Estimates, from a fitted model

# ML-estimated volume per atom [Å³]; ML-estimated point of fusion [K]; ML-estimated highest optical mode frequency [cm⁻¹]; ML-estimated thermal conductivity [W m⁻¹ K⁻¹]; ML-estimated bulk modulus [GPa]
Ag$_{7}$Se$_{4}$ = 20.5, 1112, 189, 0.324, 66
LaSi3 = 19.57, 1545, 388, 18.6, 79
NiDyC (space group P4$_{2}$/mmc, tetragonal) = 14.77, 1891, 791, 13.8, 150
RbAsH$_{8}$C$_{2}$N$_{2}$F$_{6}$ = 10.97, 411, 2753, 0.97, 14
Cu$_{7}$Ba$_{9}$S$_{15}$Cl$_{2}$ = 24.0, 1315, 394, 0.82, 49
RbZn3Ga2 (space group Pnma) = 21.6, 752, 226, 16.0, 42
Gd$_{4}$Nd$_{2}$Ge$_{5}$N$_{2}$O$_{16}$ = 13.70, 1827, 900, 1.78, 130
Ba3InNiO6 = 15.84, 1719, 605, 1.33, 100
NiSbO = 13.99, 1357, 461, 28.9, 130
Ge3AsC3O9N2 = 16.08, 772, 1746, 3.25, 24
Cl$_{3}$CsRe$_{6}$S$_{8}$ = 23.3, 1076, 505, 1.87, 24
PtV$_{3}$N = 12.15, 1953, 594, 12.7, 240
Br$_{2}$C$_{2}$CaH$_{8}$N$_{4}$O$_{2}$ = 12.64, 598, 3584, 1.10, 18
Ge7H5 = 17.91, 490, 1566, 5.8, 25
MgLa$_{3}$N = 27.4, 1406, 312, 13.0, 54
ScCsCl$_{4}$ = 30.5, 946, 342, 1.02, 17
HgOTeN = 21.0, 691, 1072, 1.56, 30
LuGa$_{2.7}$Ge$_{0.3}$ = 18.46, 1180, 229, 20.6, 80
SnMnBr$_{4}$ = 30.1, 616, 195, 0.61, 20
TaPO$_{4}$ = 12.65, 1430, 1154, 3.85, 78
Mo$_{2}$Fe$_{2}$O$_{5}$F$_{2}$ = 11.49, 1400, 747, 3.73, 130
Bi$_{2}$Ni$_{2}$MnTi = 18.65, 1102, 272, 4.45, 90
AsPCO6 = 13.38, 604, 1627, 2.68, 21
Sn2SmFe2 = 20.2, 1450, 238, 5.8, 76